crystal  symmetry  case  theory  remark  defect formation energy at mid-gap [eV]
BiSiTe3  P-31m  F on Te's site, in the growth that favours it most  ML-r²SCAN+rVV10 with HSE06 band edges  further charges may be stable  1.4